Approximate values from a learned model for known or invented materials (not calculations):

With ML-r²SCAN, we obtain for trigonal ScV31C31H (P-3m1, #164) a predicted E_gap of 0.00 eV.
Calculations on monolayer arsenene on Fe(100) with ML-r2SCAN+rVV10 with HSE06 band edges (remark: this method failed a lab check) yield a barrier height ΦBn of 0.86 eV.
With ML-r2SCAN+rVV10, we obtain for monoclinic C7H5F2NO (P21, #4) an effective mass of holes of 7.5 m0.
Calculations on Cs2In2(W4O10)(WO3)2 (P-1) with ML-r²SCAN yield an effective mass of holes of 3.20 m0.
With ML-r2SCAN+D4, we obtain for monoclinic LiSc2AgTe2Cl4 (Pc, #7) a G of 11.7 GPa.
With an ML model of a dielectric-dependent hybrid + SOC, we obtain for LaGa0.75Sc0.25O3/CaTiO3 on K0.5Ag0.5Nb0.75Sb0.25O3(001) (remark: this method failed a lab check) a valence-band offset (LaGa0.75Sc0.25O3 minus CaTiO3) of -0.13 eV.
Calculations on monoclinic Ca5MnP4 (Cm, #8) (at a temperature of 300 K) with ML-r2SCAN+rVV10 yield a phonon thermal conductivity of the isotopically pure crystal of 1.69 W/m-K.
Calculations on trigonal Ba3LaHf2O9 (P-3m1, #164) with ML-r²SCAN (remark: without LO-TO splitting) yield an ω_max(Γ) of 735 1/cm.
Calculations on a crystalline Ta3MoN4/a-HfSiO4 gate stack, with 4.5 interfacial O atoms per nm² with ML-r²SCAN (remark: a learned potential made the glass; this method failed a lab check) yield an eWF of 5.20 eV.
With ML-HSE06, we obtain for O vacancy in Ca3Ni2B6O16 (C2/c) (remark: further charges may be stable) a (0/+1) defect level above the top of the valence band of 1.38 eV.
Calculations on the (111) surface of Cs2GeF6 (Fm-3m) with ML-r²SCAN yield an E_vac − E_VBM of 8.24 eV.
Calculations on bilayer TaClS3 with ML-r2SCAN+rVV10 (remark: this method failed a lab check) yield a work of separation W_sep of 0.252 J/m2.